Estimated by a model fitted to DFT

Calculations on one Co atom in an interstitial position paired with the O_C substitutional defect at nearest-neighbour distance in C [Fd-3m] with estimated HSE06 yield a neutral binding energy of 3.8 eV. With ML-estimated r2SCAN, we obtain for Te_i carrying total charge 0 in HfZrO4 (ordered ferroelectric) a migration barrier of 0.92 eV. Calculations on the Cu-on-Zn substitution as a nearest neighbour of In at a site normally held by Zn in zinc-blende ZnSe [F-43m] with ML-predicted HSE06 (remark: shallow levels aren't counted) yield a ε(+1/0) measured down from the conduction band edge of 2.18 eV. With ML-estimated HSE06, we obtain for Sn occupying one Ga site paired with one N atom in an interstitial position at nearest-neighbour distance in wurtzite GaN [P63mc] a binding energy (positive if they attract) (between neutral defects) of 1.28 eV. Calculations on interstitial N atoms [-1] in orthorhombic YF3 with surrogate r2SCAN yield a kinetic barrier to long-range diffusion of 0.72 eV. Calculations on Ag on Si's site next to Sr on Si's site in orthorhombic Si2N2O with ML-HSE06 yield a pair binding energy (Ag_Si(-1) + Sr_Si(0) → Ag_Si–Sr_Si(-1)) of 1.55 eV. With estimated HSE06, we obtain for Ni interstitial in charge state +2 in InGaAs2 [P-4m2] (ordered zinc-blende) an energy barrier for diffusion (excluding formation) of 0.65 eV. With ML-r2SCAN, we obtain for Mo_i carrying total charge +3 in CaF2 [Fm-3m] (fluorite-type) a migration barrier of 2.58 eV. With ML-estimated HSE06, we obtain for Cl on the Si site paired with a N atom at an interstitial site in 4H-SiC (remark: shallow levels aren't counted) a CBM-referenced depth of ε(-1/-2) of 0.1 eV. With ML-HSE06, we obtain for the La_Zr-V_Zr complex in monoclinic ZrO2 [P21/c] a binding energy (positive if they attract) (La_Zr(0) + v_Zr(0) → La_Zr–v_Zr(0)) of 1.32 eV. Calculations on Mg substituting for Ga with the Cl_i defect as its nearest neighbour in β-Ga2O3 with ML-predicted HSE06 yield a complex binding energy with E_F at mid-gap of 0.93 eV. With ML-estimated r2SCAN, we obtain for Ni_int [+2] in Ge [Fd-3m] (diamond-cubic) a migration barrier of 0.44 eV. Calculations on a single C atom replacing N with P occupying one N site as its nearest neighbour in bulk hexagonal BN with ML-predicted HSE06 yield a neutral complex dissociation energy of 0.25 eV. Calculations on a tantalum atom occupying an aluminum site paired with titanium in place of one aluminum atom in sapphire (Al2O3) with ML-estimated HSE06 (remark: shallow levels aren't counted) yield a transition level above valence band (+1/0) of 5.41 eV. Calculations on the Al_Hf-Ni_i complex in hafnon, HfSiO4 with ML-predicted HSE06 yield a binding energy of the -1 complex of 0.52 eV. With estimated HSE06, we obtain for the Ca_Al-Fe_Al complex in wurtzite AlN (remark: shallow levels aren't counted) a +1/0 charge-state transition energy above the VBM of 0.46 eV. With ML-predicted HSE06, we obtain for La migration by the interstitial mechanism in Cu2O [Pn-3m] (cuprite, charge +3) a long-range migration barrier of 0.84 eV. With ML-HSE06, we obtain for Se on Si's site next to interstitial H in diamond cubic Si [Fd-3m] (remark: shallow levels aren't counted) a +1/0 charge-state transition energy above the VBM of 1.04 eV. Calculations on the Hf_Y-Sn_Y pair in cubic Y2O3 [Ia-3] with ML-HSE06 yield a fixed-charge binding energy (q = +2) of -0.07 eV. Calculations on the Ag_Zn substitutional defect directly beside Sc on the Zn sublattice in wurtzite ZnO with ML-predicted HSE06 (remark: shallow levels aren't counted) yield a location of ε(+1/0) above the valence band edge of 0.72 eV. With estimated HSE06, we obtain for F on O's site next to Ti on Sn's site in rutile SnO2 a binding energy in the neutral charge state of 0.26 eV. Calculations on the Si_Ga-Te_As pair in ZB GaAs with surrogate HSE06 (remark: shallow levels aren't counted) yield a ε(+2/0) − E_V of 1.22 eV. Calculations on the 0 state of diffusing Sn interstitials in GaP (zinc-blende) with surrogate r2SCAN yield a kinetic barrier to long-range diffusion of 0.86 eV. With ML-predicted HSE06, we obtain for the C_i-Cu_i complex in wurtzite BeO (remark: shallow levels aren't counted) a ε(+5/+4) − E_V of 1.14 eV.